Estimated by a model fitted to DFT

surrogate r2SCAN+rVV10 predicts that vanadium phosphide (10$\bar{1}$0) grown on potassium uranate (001) (remark: this method failed a lab check: work of separation) has an ideal work of separation (W$_{sep}$) of 0.32 J m⁻².